Rough figures, taken from calculations and perturbed at random

| Formula | Symmetry | System | Theory | Remark | Result |
|---|---|---|---|---|---|
| wurtzite GaN | P63mc | Fe on Ga's site next to interstitial F | approximate hybrid DFT (HSE06) | Fe_Ga–F_i can rearrange into a lower defect; F_i can rearrange into a lower defect | association energy (Fermi level in the middle of the gap, isolated defects minus complex) -0.02 eV |
| monoclinic HfO2 | P2_1/c, No. 14 | Li_i-Ca_Hf complex | approximate hybrid DFT (HSE06) | the host may rearrange around Ca_Hf–Li_i(+1); the host may rearrange around Ca_Hf(0) | association energy (Fermi level at the host's own trapped hole's level, isolated defects minus complex) 0.51 eV |
| corundum (Al2O3) | - | H_i-La_Al complex | approximate hybrid DFT (HSE06) | - | association energy (La_Al^{0} + H_i^{-1} ⇌ (La_Al–H_i)^{-1}, isolated defects minus complex) -0.02 eV |
| 4H-SiC | - | C-site vacancy next to vanadium on the Si site | approximate hybrid DFT (HSE06) | - | association energy (neutral defects, isolated defects minus complex) 2.39 eV |